Machine-learning estimates, not calculations

Calculations on hafnium-site scandium paired with the hafnium vacancy (Sc_Hf–V_Hf) in ordered Hf0.5Zr0.5O2 (Pc) (chemically ordered alloy) with ML-predicted HSE06 yield an Eb (energy cost of separating the pair) for neutral defects of 0.74 eV. Calculations on a nitrogen substitutional paired with an interstitial chromium atom (N_Ge–Cr_i) in alpha-Ge with ML-estimated HSE06 (remark: shallow levels aren't counted) yield a (+/0) thermodynamic transition level above the valence band edge of 0.37 eV.